Surrogate-model predictions

With estimated r2SCAN+rVV10, we obtain for Pd (100) (Fm3̄m) with a NbAs (101) (I4₁md) overlayer a work of separation of 3.72 J/m².